| crystal | symmetry | case | method | migration energy barrier [eV] |
|---|---|---|---|---|
| K2Ho2Fe2TeO10 | No. 14 | potassium hopping between interstitial positions, ion charge: 1, path: the easiest | ML-r2SCAN on a learned potential's paths | 0.41 |
| Lu2FeO4 | No. 64 | vacancy-mediated iron self-diffusion, ion charge: 2, path: the easiest | ML-HSE06 on a learned potential's paths | 1.24 |
| SnCuO2 | P4/mmm | Sn migration by the vacancy mechanism, charge: 2, path: the easiest | ML-HSE06 on a learned potential's paths | 1.06 |
| InHf6N4 | No. 63 | vacancy-mediated nitrogen self-diffusion, path: the easiest | ML-r2SCAN on a learned potential's paths | 2.86 |
| MnAuBi4 | No. 14 | vacancy-mediated bismuth self-diffusion, path: the easiest | ML-r2SCAN on a learned potential's paths | 0.51 |
| silica | No. 14 | vacancy-mediated oxygen self-diffusion, ion charge: -2, path: the easiest | ML-r2SCAN on a learned potential's paths | 1.03 |
| MoBO3 | No. 167 | vacancy-mediated oxygen self-diffusion, ion charge: -2, path: the easiest | ML-r2SCAN on a learned potential's paths | 1.52 |
| SbFeO3 | P63/mmc | Sb migration by the vacancy mechanism, charge: 3, path: the easiest | ML-r2SCAN on a learned potential's paths | 1.85 |
| BaIrGe | No. 129 | barium hopping between interstitial positions, path: the easiest | ML-r2SCAN on a learned potential's paths | 0.61 |
| Co3Au2Al4 | No. 139 | vacancy-mediated aluminum self-diffusion, path: the easiest | ML-r2SCAN on a learned potential's paths | 0.94 |
| Ho8Cr7TeO32 | No. 23 | vacancy-mediated chromium self-diffusion, ion charge: 1, path: the easiest | ML-r2SCAN on a learned potential's paths | 2.70 |
| Cr3PdN | No. 221 | vacancy-mediated nitrogen self-diffusion, path: the easiest | ML-r2SCAN on a learned potential's paths | 2.67 |
| ordered BeSe0.25S0.75 | No. 163 | vacancy-mediated selenium self-diffusion, ion charge: 1, path: the easiest | ML-r2SCAN on a learned potential's paths | 2.43 |
| ordered Hf0.5Ti0.5O2 | No. 4 | vacancy-mediated oxygen self-diffusion, ion charge: -2, path: the easiest | ML-r2SCAN on a learned potential's paths | 0.65 |
| ordered Rb2Se0.5S0.5 | No. 123 | vacancy-mediated rubidium self-diffusion, ion charge: 2, path: the easiest | ML-HSE06 on a learned potential's paths | 0.33 |
| Sc3NbCo4Cu12Te16 | I4/m | Te migration by the vacancy mechanism, charge: -2, path: the easiest | ML-r2SCAN+rVV10 on a learned potential's paths | 1.39 |
| Ba3Sc2O5S | No. 123 | vacancy-mediated barium self-diffusion, ion charge: 2, path: the easiest | ML-r2SCAN on a learned potential's paths | 2.05 |
| ordered ZnTe0.125Se0.25S0.625 | No. 82 | sulfur hopping between interstitial positions, path: the easiest | ML-r2SCAN+rVV10 on a learned potential's paths | 0.52 |
| W5Zr2O12 | No. 5 | tungsten hopping between interstitial positions, ion charge: 3, path: the easiest | ML-r2SCAN+U on a learned potential's paths | 1.37 |
| NaSrBiSe3 | No. 11 | sodium hopping between interstitial positions, ion charge: 1, path: the easiest | ML-r2SCAN+rVV10 on a learned potential's paths | 0.39 |
| bismuth copper oxytelluride | No. 129 | vacancy-mediated copper self-diffusion, ion charge: 1, path: the easiest | ML-r2SCAN on a learned potential's paths | 0.21 |
| Ca6Hf3ZnPbO15 | No. 64 | vacancy-mediated oxygen self-diffusion, ion charge: -2, path: the easiest | ML-r2SCAN on a learned potential's paths | 0.85 |
| V3Zn6B2Ir9 | No. 127 | vacancy-mediated vanadium self-diffusion, path: the easiest | ML-r2SCAN on a learned potential's paths | 2.74 |
| InGaO3 | No. 167 | vacancy-mediated indium self-diffusion, ion charge: 3, path: the easiest | ML-r2SCAN on a learned potential's paths | 2.34 |